Machine-learning estimates for known or invented materials (not calculations).

Crystal; Symmetry; System; Functional; Remark; Result
tetragonal BaSn2P2; P42mc, #105; missing phosphorus atom (VP); ML-r2SCAN with HSE06 band edges; further charges may be stable; acceptor ionization energy (-/0) 0.70 eV
cubic Mo3Si (100)/tetragonal HfO2 (001); -; -; ML-r2SCAN+rVV10 with HSE06 band edges; this method failed a lab check; Schottky barrier Φ_n 1.73 eV
Y (0001) coating on BaO-terminated BaZrO3 (001); -; -; ML-r2SCAN+rVV10; this method failed a lab check; reversible work per unit area to separate the interface into two free surfaces 1.16 J m-2
non-crystalline Sb29In19Se52; -; -; ML-r2SCAN+rVV10; a learned potential made the glass; E-modulus 27.1 GPa
non-crystalline 73HfO2-21SiO2-6ZrO2 (mol%); -; -; ML-r2SCAN with HSE06's shift; "a learned potential made the glass; this method failed a lab check"; predicted Tauc-plot optical bandgap 5.59 eV
perovskite KTaO3 (110)/cubic HfPdSn (110) junction; -; -; ML-r2SCAN+rVV10; this method failed a lab check; work per unit area to separate the interface into two free surfaces 2.00 J m-2
hexagonal La4VMoC2S; P-6m2, #187; -; ML-r2SCAN; -; heat of formation -0.64 eV atom⁻¹
trigonal Cu2ZnAl; P3m1, #156; -; ML-r2SCAN; -; heat of formation -0.16 eV atom⁻¹
Ce5C2Br9; Pnma; -; ML-r2SCAN+rVV10; -; valence-band hole effective mass 20.9 m0
hexagonal Rb6SnTe4 (11-20) surface; P63mc, #186; from the bulk band edges; ML-r2SCAN+rVV10; -; ionization energy 2.66 eV
monoclinic Li2WCl4Se2; C2/m, #12; -; ML-HSE06; -; predicted band gap 1.15 eV
Fm-3m BaO(100) on R-3m LiRhO2(10-14); -; -; ML-r2SCAN+rVV10 with HSE06 band edges; -; valence-band edge of BaO above that of LiRhO2 -0.69 eV
non-crystalline Ge40S40Se20; -; -; ML-r2SCAN; a learned potential made the glass; total dielectric constant (electronic + ionic) 10.8
cubic PdCu3 (111)/trigonal MgO2H2 (0001); -; -; ML-r2SCAN+rVV10 with HSE06 band edges; this method failed a lab check; Schottky barrier Φ_n 5.04 eV
amorphous SiO2–HfO2 dielectric stack whose Ra–Sc–O interlayer contains 10.9×10¹⁴ cations per square centimetre (50% Ra and 50% Sc); -; -; ML-r2SCAN; "a learned potential made the glass; this method failed a lab check; the HfO2 is largely crystalline"; ΔV_th -0.701 V
amorphous SiO2–HfO2 dielectric stack incorporating a layer of Ce–Sc–O with cation fractions of 75% Ce and 25% Sc; -; -; ML-r2SCAN; "a learned potential made the glass; this method failed a lab check; the HfO2 is largely crystalline"; ΔV_th -0.438 V